Properties predicted by machine learning:

Within ML-HSE06+SOC, InGaP (56.25% In)/InAlP (56.25% In), (001) orientation, at the in-plane lattice constant of GaAs (remark: this method failed a lab check) is found to have a valence band lineup (In0.5625Ga0.4375P measured from In0.5625Al0.4375P) of 0.24 eV.
RuO(NO3)2 [Cmcm] was studied in ML-r²SCAN+rVV10, where its effective mass of electrons equals 4.7 m₀.